A fitted model's guesses for possibly hypothetical materials (not calculations)

Calculations on Si3Ge with an Al0.8Si0.2O1.6 overlayer with ML-r2SCAN with hybrid band edges (remark: a learned potential made the glass; this method failed a lab check) yield a conduction-band offset (Al0.8Si0.2O1.6 minus Si3Ge) of 2.10 eV.
With ML-r2SCAN with HSE06 band edges, we obtain for the N_{Se} defect in tetragonal AuCuCdSiSe4 (I-4) (remark: further charges may be stable) a (0/1-) thermodynamic transition level above the valence band edge of 0.14 eV.
Calculations on the Al0.0625Ga0.9375As0.1875Sb0.8125/AlP0.375Sb0.625 heterojunction, pseudomorphic on InP(110) with ML-HSE06+SOC (remark: this method failed a lab check) yield a conduction-band offset (AlP0.375Sb0.625 minus Al0.0625Ga0.9375As0.1875Sb0.8125) of -0.02 eV.
With ML-HSE06+SOC, we obtain for the In0.625Al0.375As0.9375P0.0625/In0.4375Al0.5Ga0.0625As0.375P0.625 heterojunction, pseudomorphic on InP(001) (remark: this method failed a lab check) a conduction-band offset (In0.4375Al0.5Ga0.0625As0.375P0.625 minus In0.625Al0.375As0.9375P0.0625) of 0.35 eV.
With ML-r2SCAN+rVV10 with HSE06 band edges, we obtain for the hexagonal CuI (11-20)/cubic LuNiSb (110) heterojunction, fit 3 a valence-band offset (CuI minus LuNiSb) of -1.23 eV.
Calculations on amorphous W59Nb41 with ML-DFT (r2SCAN) (remark: a learned potential made the glass; the modulus is about 15% above a fully relaxed glass's) yield a modulus of elasticity in tension of 167 GPa.
Calculations on the GaAs0.4375Sb0.5625/In0.5Ga0.5As0.5Sb0.5 heterojunction, pseudomorphic on AlAs0.5625Sb0.4375(110) with ML-HSE06+SOC (remark: this method failed a lab check) yield a conduction-band offset (In0.5Ga0.5As0.5Sb0.5 minus GaAs0.4375Sb0.5625) of -0.13 eV.
Calculations on triclinic Cs2SnTcCl8 (P-1) with ML-hybrid DFT (HSE06) yield an estimated band gap Eg of 2.36 eV.
With ML-DFT (r2SCAN), we obtain for the (130) surface of Pt2AsH (Cmcm) an E_ads of OH (r2SCAN) of 0.01 eV.
With ML-DFT (r2SCAN), we obtain for orthorhombic MoCrFe (Imma) a room-temperature resistivity of 66 μΩ cm.
Calculations on the Na_{Mg} defect in rhombohedral MgSi3S2 (R-3m) with ML-r2SCAN+rVV10 with HSE06 band edges (remark: further charges may be stable) yield a (0/1-) thermodynamic transition level above the valence band edge of 0.12 eV.
Calculations on the tetragonal Na2HgO2 (001)/cubic Ge (100) heterojunction with ML-r2SCAN+rVV10 with HSE06 band edges yield a valence-band offset (Na2HgO2 minus Ge) of -1.60 eV.
With ML-DFT (r2SCAN), we obtain for the tetragonal Sr8Ag(2 1 1) surface (I4/mmm) a surface energy of 0.38 J/m2.
Calculations on a-Hf26.1Ta4.6Zr2O67.4 with ML-DFT (r2SCAN) (remark: a learned potential made the glass) yield a zero-frequency dielectric constant of 19.6.
Calculations on triclinic NaTiFe2AsSe2O14 (P-1) with ML-r2SCAN+rVV10 yield a modulus of rigidity (G) of 39.4 GPa.
Calculations on PtAl2 in contact with CdTe (110) with ML-DFT (r2SCAN) yield an interfacial energy of 0.87 J/m2.
Calculations on the trigonal MnP2O6(10-12) surface (P-31m) (from the bulk band edges) with ML-hybrid DFT (HSE06) yield an E_vac − E_VBM of 8.28 eV.
With ML-HSE06+SOC, we obtain for the Si0.84375Ge0.15625/Si0.46875Ge0.40625Sn0.125 heterojunction, pseudomorphic on Si0.75Ge0.25(001) (remark: this method failed a lab check) a valence-band offset (Si0.84375Ge0.15625 minus Si0.46875Ge0.40625Sn0.125) of -0.65 eV.
With ML-DFT (PBEsol), we obtain for Ir2OsC (P-6m2) a bulk modulus of 367 GPa.
With ML-r2SCAN+rVV10, we obtain for Pm-3m FeRh(110) on I4/mmm Ba2HfS4(110) (remark: this method failed a lab check) a work of separation of 1.60 J/m2.
Calculations on the F_{O} defect in orthorhombic Ag2SeO4 (Fddd) (growth conditions most conducive to defect formation) with ML-r2SCAN with HSE06 band edges (remark: further charges may be stable) yield a formation energy for EF in the middle of the band gap of 0.95 eV.
With ML-DFT (r2SCAN), we obtain for 2H delafossite AgAlO2 a directionally averaged lattice thermal conductivity κl at 300 K for a monoisotopic composition (Peierls–Boltzmann equation, r2SCAN) of 46 W/(m K).
Calculations on hexagonal Ru (0001) covered by monoclinic NbSb2 (20-1) with ML-r2SCAN+rVV10 (remark: this method failed a lab check) yield a work of separation of 2.99 J/m2.
Calculations on amorphous TaCoHf alloy (atomic ratio Ta:Co:Hf = 51:37:12) with ML-DFT (r2SCAN) (remark: a learned potential made the glass) yield a formation energy per atom of 0.03 eV/atom.
Calculations on P63/mmc CuAlO2(10-10) on R-3 MgPdF6(01-12) with ML-r2SCAN+rVV10 with HSE06 band edges yield a valence-band offset (CuAlO2 minus MgPdF6) of 2.72 eV.
With ML-r2SCAN+rVV10, we obtain for orthorhombic La3IrO (Cmcm) a modulus of rigidity (G) of 22.3 GPa.
Calculations on Al0.625Ga0.375As/Al0.625Ga0.375P on GaAs(001) with ML-HSE06+SOC (remark: this method failed a lab check) yield a valence-band offset (Al0.625Ga0.375As minus Al0.625Ga0.375P) of 0.33 eV.
With an ML model of the study of adsorption in HSE06+D4 (starting from r2SCAN's structures), we obtain for the (101) surface of LiGaTe2 (I-42d) a HSE06-D4 adsorption energy of CO of -0.43 eV.
With ML-DFT (r2SCAN), we obtain for amorphous FeBP alloy (atomic ratio Fe:B:P = 64:29:7) (remark: a learned potential made the glass) a mass density ρm of 6.92 g/cm^3.
Calculations on the Sn_{Bi} defect in half-Heusler ZrCoBi (growth conditions most conducive to defect formation) with ML-r2SCAN with HSE06 band edges (remark: further charges may be stable) yield a formation energy for EF in the middle of the band gap of -0.24 eV.
Calculations on the SrHf0.5Ti0.5O3/NaNb0.75Sb0.25O3 heterojunction, pseudomorphic on LaAl0.25In0.75O3(001) with an ML model of a dielectric-dependent hybrid+SOC (remark: this method failed a lab check) yield a conduction-band offset (NaNb0.75Sb0.25O3 minus SrHf0.5Ti0.5O3) of -1.25 eV.
Calculations on monolayer TiS3 on ZrSiS with ML-r2SCAN+rVV10 yield an unrelaxed work of adhesion of 0.33 J/m2.